Machine-learning estimates, not calculations

formula; theory; remark; W_sep [J m-2]
hexagonal Si3N4 (10-10) grown on orthorhombic Bi2Al4O9 (010); ML-estimated r2SCAN+rVV10; -; 2.56
orthorhombic Sr2Nb2O7 (010) grown on cubic Ag2O (110); ML-estimated r2SCAN+rVV10; -; 1.02
tetragonal TlSe (211) grown on cubic MgO (100); ML-estimated r2SCAN+rVV10; -; 0.46
hexagonal Nb2AlC (0001) grown on rhombohedral Bi2Se3 (0001); ML-estimated r2SCAN+rVV10; this method failed a lab check: work of separation; 3.02
monoclinic Ni3Sn4 (100) grown on trigonal CaMg2Sb2 (0001); ML-estimated r2SCAN+rVV10; this method failed a lab check: work of separation; 1.65
AgMg (110)–LaScO3 (010) (orthorhombic perovskite structure) interface; ML-estimated r2SCAN+rVV10; this method failed a lab check: a work of adhesion's change between two substrates; 1.55
tetragonal HfH2 (101) grown on tetragonal AgYTe2 (100); ML-estimated r2SCAN+rVV10; this method failed a lab check: work of separation; 0.98
cubic Pd13Te3 (111) grown on orthorhombic InS (010); ML-estimated r2SCAN+rVV10; this method failed a lab check: work of separation; 2